Compound, Functional, Remark, Work of separation [J/m²]
I41md NbP(101) on P21/c LaVO4(011), ML-r2SCAN+rVV10, this method failed a lab check, 1.24
orthorhombic Ag3Sn (100) on quartz-type AlAsO4 (0001), ML-r2SCAN+rVV10, this method failed a lab check, 0.75
R-3c NdAlO3(10-14) on P3221 GeO2(10-10), ML-r2SCAN+rVV10, this method failed a lab check, 2.54
cubic antiperovskite Ca3PN (110) on tetragonal CuAlS2 (110), ML-r2SCAN+rVV10, this method failed a lab check, 1.16
orthorhombic perovskite NaMgF3 (001) on trigonal GeO2 (10-11), ML-r2SCAN+rVV10, this method failed a lab check, 1.17
tetragonal Nb5Si3 (101) on hexagonal ScAl3C3 (0001), ML-r2SCAN+rVV10, this method failed a lab check, 2.87
tetragonal TaO2 (100) on cubic BaZrO3 (100), ML-r2SCAN+rVV10, this method failed a lab check, 1.49
"P42/n Zr3Ge(100) on I4/mcm CoSn2(101), fit 4", ML-r2SCAN+rVV10, this method failed a lab check, 2.84
rhombohedral InSe (0001) on γ-Ca2GeO4 (100), ML-r2SCAN+rVV10, this method failed a lab check, 0.30
tetragonal TiSb2 (110) on trigonal Li2ZrF6 (10-11), ML-r2SCAN+rVV10, this method failed a lab check, 0.42
"CuAu-I-type MnPt (001) on cubic CuI (111)A, lattice match 2", ML-r2SCAN+rVV10, this method failed a lab check, 1.33
orthorhombic CaSO4 (100) on mullite-type Bi2Al4O9 (010), ML-r2SCAN+rVV10, this method failed a lab check, 0.35
mullite-type Bi2Al4O9 (100) on cubic AlAs (110), ML-r2SCAN+rVV10, this method failed a lab check, 0.85
C2/c VS4(010) on R32 Ni3Se2(10-11), ML-r2SCAN+rVV10, this method failed a lab check, 0.42
orthorhombic Bi2SiO5 (100) on monoclinic YNbO4 (010), ML-r2SCAN+rVV10, this method failed a lab check, 1.60
rhombohedral InF3 (01-12) on ferroelectric orthorhombic HfO2 (210), ML-r2SCAN+rVV10, this method failed a lab check, 1.69
monoclinic Nb2Se3 (10-1) on cubic LiCl (100), ML-r2SCAN+rVV10, this method failed a lab check, 0.24
hexagonal Co (10-11) on cubic CaTe (100), ML-r2SCAN+rVV10, this method failed a lab check, 1.33
rhombohedral LaCuO2 (01-12) on tetragonal CuGaSe2 (110), ML-r2SCAN+rVV10, this method failed a lab check, 0.74
face-centered cubic Th (111) on cubic LaS (100), ML-r2SCAN+rVV10, this method failed a lab check, 1.33
tetragonal YSi2 (101) on monoclinic HfO2 (11-1), ML-r2SCAN+rVV10, this method failed a lab check, 1.14
cubic SrMg (110) on chalcopyrite CuBS2 (103), ML-r2SCAN+rVV10, this method failed a lab check, 1.67
P63/mmc Ru(0001) on R-3m Ca2AsI(0001), ML-r2SCAN+rVV10, this method failed a lab check, 0.62
tetragonal Pb2ZrTiO6 (110) [perovskite (100)] on orthorhombic Bi2TeO6 (010), ML-r2SCAN+rVV10, this method failed a lab check, 1.76